Within ML-r²SCAN, C₁₈H₁₇NO₄ (P2₁) is found to have a static k value of 3.87.

Within ML-r²SCAN+rVV10, AuSn₄(010)/BaHfN₂(001) (remark: this method failed a lab check) is found to have an interface separation energy of 0.98 J m-2.